{"compound": "RaAgP", "space_group": "P63/mmc", "system": "Ra vacancy, in the growth that favours it most", "method": "ML-r²SCAN with HSE06 band edges", "remark": "further charges may be stable", "formation energy with Fermi level at valence band top (charge 0) [eV]": 1.72}
{"compound": "S2 Sc2 Se1", "space_group": "Immm", "system": "Co at the Sc position (Co_Sc), growth conditions giving the lowest defect formation energy", "method": "ML-r²SCAN with HSE06 band edges", "remark": "further charges may be stable", "formation energy with Fermi level at valence band top (charge 0) [eV]": 1.63}
{"compound": "Ca2 Se3 Zn1", "space_group": "Pnma", "system": "Ca antisite on the Zn site (Ca_Zn), growth conditions giving the lowest defect formation energy", "method": "ML-r²SCAN with HSE06 band edges", "remark": "further charges may be stable", "formation energy with Fermi level at valence band top (charge 0) [eV]": 1.41}
{"compound": "Ba2 Mg1 Te3", "space_group": "P-3m1", "system": "Ba self-interstitial (Ba_i), growth conditions giving the lowest defect formation energy", "method": "ML-r²SCAN+rVV10 with HSE06 band edges", "remark": "further charges may be stable", "formation energy with Fermi level at valence band top (charge 0) [eV]": 3.94}
{"compound": "Ba3 Bi1 N1", "space_group": "Pm-3m", "system": "Sn at the Bi position (Sn_Bi), growth conditions giving the lowest defect formation energy", "method": "ML-r²SCAN with HSE06 band edges", "remark": "further charges may be stable", "formation energy with Fermi level at valence band top (charge 0) [eV]": 0.58}
{"compound": "Fe1 Ru1 Si1 Ti1", "space_group": "F-43m", "system": "Al at the Si position (Al_Si), growth conditions giving the lowest defect formation energy", "method": "ML-r²SCAN with HSE06 band edges", "remark": "further charges may be stable", "formation energy with Fermi level at valence band top (charge 0) [eV]": 0.26}
{"compound": "ordered Ga0.5Al0.5Sb", "space_group": "I-42d", "system": "Fe at the Ga position (Fe_Ga), growth conditions giving the lowest defect formation energy", "method": "ML-r²SCAN+rVV10 with HSE06 band edges", "remark": "further charges may be stable", "formation energy with Fermi level at valence band top (charge 0) [eV]": 1.43}
{"compound": "S2 Sn1", "space_group": "P63/mmc", "system": "Sn vacancy (V_Sn), growth conditions giving the lowest defect formation energy", "method": "ML-r²SCAN+rVV10 with HSE06 band edges", "remark": "further charges may be stable", "formation energy with Fermi level at valence band top (charge 0) [eV]": 2.34}
{"compound": "As2 Se3", "space_group": "C2/m", "system": "Dy at the As position (Dy_As), growth conditions giving the lowest defect formation energy", "method": "ML-r²SCAN+rVV10 with HSE06 band edges", "remark": "further charges may be stable", "formation energy with Fermi level at valence band top (charge 0) [eV]": 0.35}
{"compound": "Ca3 Hf1 N6 Zr2", "space_group": "C2/m", "system": "Tb at the Ca position (Tb_Ca), growth conditions giving the lowest defect formation energy", "method": "ML-r²SCAN with HSE06 band edges", "remark": "further charges may be stable", "formation energy with Fermi level at valence band top (charge 0) [eV]": -0.09}
{"compound": "Hg3 O12 Ta4", "space_group": "R3m", "system": "F at the O position (F_O), growth conditions giving the lowest defect formation energy", "method": "ML-r²SCAN with HSE06 band edges", "remark": "further charges may be stable", "formation energy with Fermi level at valence band top (charge 0) [eV]": 0.75}
{"compound": "Be4Te3Se", "space_group": "P-4m2", "system": "As on Se's site, in the growth that favours it most", "method": "ML-r²SCAN with HSE06 band edges", "remark": "further charges may be stable", "formation energy with Fermi level at valence band top (charge 0) [eV]": 0.80}